Values estimated by a neural network for real and hypothetical materials (not first-principles results):

[ML-r²SCAN] Zr3Ga8Sn8S2 in P-3m1: estimated energy band gap = 0.0 eV
[ML-r²SCAN] triclinic La3MgN in P-1, no. 2: estimated energy band gap = 0.0 eV
[ML-r²SCAN] YTi4Zn2 in I4/mmm: estimated energy band gap = 0.0 eV
[ML-r²SCAN] rhombohedral NbAl2C3 in R-3m, no. 166: estimated energy band gap = 0.0 eV